According to ML-r2SCAN+rVV10, amorphous Zn62In23Al8Si7 oxide (remark: a learned potential made the glass) has an energy of formation ΔE$_{f}$ of -1.88 eV atom⁻¹. At the ML-r2SCAN+rVV10 level, amorphous O42C36W22 at 1.573 g/cm³ (remark: a learned potential made the glass) shows an energy of formation ΔE$_{f}$ of -0.98 eV atom⁻¹. At the ML-r2SCAN level, amorphous Co61P21In16Ca2 (remark: a learned potential made the glass) shows an energy of formation ΔE$_{f}$ of -0.08 eV atom⁻¹. At the ML-r2SCAN level, amorphous W$_{43}$Al$_{42}$Ni$_{15}$ (at.%) (remark: a learned potential made the glass) shows an energy of formation ΔE$_{f}$ of 0.04 eV atom⁻¹.